Estimates, from a fitted model

For each compound: ML-estimated atomic volume [Å^3]; ML-estimated shear modulus [GPa]; ML-estimated Young's modulus [GPa]; ML-estimated volume modulus [gigapascals]
RbH6TeO6F 11.35 11.7 30.0 24.9
Li2Sr2Mg2Si2N6 12.22 70 171 109
FeCdH14O8F4 9.02 13.3 34.4 30.9
Cd3O2H2 13.85 18.5 48.3 46.4
Br3HO4S 19.37 5.6 14.2 10.5
Re2Tl5 23.3 24.9 66 63
Na5ScMo4O16 14.47 25.1 64 48.5
K3NbF8 15.60 14.7 37.0 27.5
Cs4MnAs2Se8 35.4 6.9 17.7 15.3
KCaPO4 13.62 34.6 84 62
DyAs2Rh (Immm) 18.76 52 135 116
CsFeC3S3O3 21.4 9.4 24.2 18.4
MgCu2SnSe4 23.8 21.1 56 56
BaCa4Ni2N4 19.11 34.3 89 67
SrInFeF7 14.22 25.9 65 66
BaSmInAg3Pb 25.8 22.8 61 51